Estimated by a model fitted to DFT

* InBi(001) covered by HoTe(100): ML-r²SCAN+rVV10 W_sep 0.7 J m⁻²
* Fddd TiSi2(001) on P63/mmc Mo2GaC(0001): ML-r²SCAN+rVV10 W_sep 4.9 J m⁻²
* Nb5N6(10-12) covered by Pd7Se4(010): ML-r²SCAN+rVV10 W_sep 2.2 J m⁻²
* CrB-type YSi(010)–Au(001) interface: ML-r²SCAN+rVV10 (remark: this method has passed no lab check, and failed one on pairs that react) W_sep 2.6 J m⁻²
* FeAl3Si2(001) covered by MoC(10-10): ML-r²SCAN+rVV10 W_sep 3.5 J m⁻²
* P63/mmc Sr(10-11) on P4/nmm LaSF(001): ML-r²SCAN+rVV10 (remark: this method failed a lab check: work of separation) W_sep 0.9 J m⁻²
* I41/amd YSi2(001) on Cmcm NbB(111): ML-r²SCAN+rVV10 W_sep 3.6 J m⁻²
* MgAu(111) covered by MgPd(110): ML-r²SCAN+rVV10 W_sep 2.1 J m⁻²